# ML estimates for real and hypothetical materials (not simulated directly)

crystal  symmetry  case  functional  vacuum work function [eV]
Al2Co3  I4/mmm  (110) surface  ML-r2SCAN  4.84